These calculated values have been blurred a little, so none is exact

approximate DFT-HSE06 gives a vacancy of Zn next to interstitial H in InGaZnO4 [P2/m] (an ordered alloy) (remark: the host may rearrange around v_Zn–H_i(+2); a lower state of v_Zn–H_i(+2) may be missing; the host may rearrange around v_Zn–H_i(+1)) a transition level above valence band (+2/+1) of 0.04 eV.